Approximate values: calculated results with some random noise added.

Entry for Al on Si's site next to interstitial H in beta-Si3N4 (P63/m): approximate HSE06 metastable (0/-) level's depth below the conduction band minimum = 0.97 eV.
With the approximate HSE06 functional, the metastable (+/0) level's depth below the conduction band minimum for the P–vacancy complex (P$_{Si}$–V$_{Zr}$) in zircon-type ZrSiO$_4$ (remark: the host may rearrange around P_Si–v_Zr(+1); P_Si–v_Zr can rearrange into a lower defect) works out to about 4.71 eV.
In approximate HSE06, the metastable (-/2-) level's depth below the conduction band minimum associated with the C–N complex (C$_{O}$–N$_{O}$) in m-ZrO$_2$ (remark: a level of C_O–N_O may be missing) is 1.34 eV.
Result for the P–P complex (P$_{C}$–P$_{C}$) in cubic C (Fd$\bar{3}$m, #227), approximate HSE06 level, metastable (2+/+) level's depth below the conduction band minimum: 2.0 eV.
In this work, the metastable (3+/2+) level's depth below the conduction band minimum for the Si–O complex (Si$_{Y}$–O$_{i}$) in cubic Y$_2$O$_3$ (remark: the host may rearrange around Si_Y–O_i(+3)) at the approximate HSE06 level is 4.64 eV.
Using approximate HSE06, we find that the metastable (-/2-) level's depth below the conduction band minimum for the Al–Ge complex (Al$_{Zr}$–Ge$_{Zr}$) in baddeleyite (ZrO$_2$) is 1.16 eV.
Result for the F–Sr complex (F$_{O}$–Sr$_{Hf}$) in orthorhombic hafnium oxide (HfO$_2$) (Pca2$_1$, #29), approximate HSE06 level, metastable (-/2-) level's depth below the conduction band minimum: 0.2 eV.
Property: metastable (2-/3-) level's depth below the conduction band minimum; system: the Sc–vacancy complex (Sc$_{Ti}$–V$_{Sr}$) in tetragonal SrTiO$_3$ (remark: sensitive to the host's soft mode; the perfect host can distort, which the reference lacks); approximate HSE06 value: 2.73 eV.
The entry for the P–Sc complex (P$_{N}$–Sc$_{Ga}$) in alpha-GaN (remark: P_N–Sc_Ga(+6) can rearrange into a lower defect; P_N–Sc_Ga(+6) may not be converged) records the approximate HSE06 metastable (6+/5+) level's depth below the conduction band minimum as about 2.84 eV.
For the Al–S complex (Al$_{Hf}$–S$_{O}$) in monoclinic HfO$_2$ (remark: a level of Al_Hf–S_O may be missing), the metastable (+/0) level's depth below the conduction band minimum expected from approximate HSE06 is about 2.81 eV.
In the case of the P–vacancy complex (P$_{Ge}$–V$_{Ge}$) in α-quartz GeO$_2$ (P3$_1$21, #152) (remark: P_Ge–v_Ge(-3) may not be converged; P_Ge–v_Ge can rearrange into a lower defect), the metastable (2-/3-) level's depth below the conduction band minimum from approximate HSE06 is 1.59 eV.
We report the approximate HSE06 metastable (+/0) level's depth below the conduction band minimum for Hf on Y's site next to interstitial H in cubic Y2O3 (Ia-3) as 4.03 eV.
The approximate HSE06 value of the metastable (0/-) level's depth below the conduction band minimum for Ge on Si's site next to interstitial F in diamond cubic Si (Fd-3m) is 0.85 eV.
Entry for the Ga–H complex (Ga$_{Al}$–H$_{i}$) in theta-Al$_2$O$_3$: approximate HSE06 metastable (0/-) level's depth below the conduction band minimum = 3.12 eV.
